Values estimated by a neural network for materials that may not exist (not calculations).

When Bi2Sb3P3 (C2/c) is calculated with ML-r2SCAN+rVV10, the estimated bandgap energy is 0.00 eV.
We ran ML-r²SCAN on SrAu4(116) surface (I4/mmm) and found that its E_vac − E_F is 3.94 eV.
When Os on In's site in InP (F-43m) (in the growth that favours it most) is calculated with ML-r2SCAN+rVV10 with HSE06 band edges (remark: further charges may be stable), the energy of defect formation with the Fermi level at the gap centre is 2.68 eV.
When a half-Heusler YPtSb(110)/tetragonal Zr3GeO8(001) stack is calculated with ML-r2SCAN+rVV10 (remark: this method failed a lab check), the work of interfacial separation is 1.36 J m⁻².
We ran ML-r2SCAN with HSE06's shift on a-Se56Ge23Si15Sb6 (remark: a learned potential made the glass; this method failed a lab check) and found that its estimated Tauc gap energy E_T is 1.36 eV.
We ran ML-r²SCAN on the (10-2) surface of SrPdGe2O6 (C2/c) and found that its ionization potential is 5.62 eV.
We ran ML-r2SCAN+rVV10 on MgAs4(130) surface (P21/c) and found that its E_surf is 0.76 J m⁻².
We ran ML-r2SCAN+rVV10 on BaPdGa (P-6m2) and found that its bulk modulus K is 49.5 GPa.